Learned estimates of DFT results for materials that may not exist:

## Ho(OH)<sub>2</sub>F (P2<sub>1</sub>/m)
ML-r2SCAN+rVV10 results
effective mass of a hole (m*<sub>h</sub>): 2.00 mₑ

## Ca23Bi7SbS32 (C222)
ML-r2SCAN and r2SCAN+rVV10 results
static ε<sub>r</sub>: 23.4

## NiZrSnO6 (P42nm)
ML-r2SCAN+U and HSE06 results
static ε<sub>r</sub>: 19.7

## Ru dissolved in Au at 600 K
ML-r2SCAN results
grain-boundary segregation free energy ΔG<sub>seg</sub>: -0.10 eV

## HfTh2Se2I3 (Imm2)
ML-r2SCAN results
intraband plasma energy at the r2SCAN level: 2.09 eV

## Rb<sub>2</sub>CdSiSe<sub>4</sub> (I-42m)
ML-r2SCAN+rVV10 results
effective mass of electrons: 0.35 mₑ

## Be<sub>9</sub>Al<sub>3</sub>Co<sub>2</sub>Cu<sub>4</sub> (C2/m)
ML-r2SCAN results
plasma energy ħω_p: 4.40 eV

## amorphous Ta53Si34Ti13 oxynitride with 30% N
an ML model of a learned potential results
ρ<sub>mass</sub>: 5.52 g cm⁻³

## RuOs3 (Pmna)
ML-PBEsol results
formation energy from the elements: 0.00 eV atom⁻¹

## Ca<sub>3</sub>Zn<sub>8</sub>Sn<sub>3</sub> (Fm-3m)
ML-r2SCAN results
formation energy from the elements: -0.28 eV atom⁻¹

## ScPdMgZn (F-43m)
ML-r2SCAN results
plasma energy ħω_p: 5.99 eV

## PbSn2O6 (Pnma)
ML-HSE06 results
electronic dielectric constant: 4.57

## MnSe<sub>2</sub> (P-3m1), neutral manganese vacancy (V<sub>Mn</sub>), under manganese-rich conditions
ML-r2SCAN+rVV10 results
E<sub>form</sub>: 3.99 eV

## Ca4Ta2O9 (P21/c), Ba on O's site
ML-r2SCAN with HSE06 band edges results
remark: further charges may be stable
(+1/0) defect level above the top of the valence band: 4.71 eV

## TaHf/ZrO<sub>2</sub> stack
ML-r2SCAN results
remark: a learned potential made the glass; this method failed a lab check
gate electrode EWF: 3.77 eV

## Li3CuAl (R3m), (0001) surface
ML-r2SCAN results
surface energy γ: 0.62 J m-2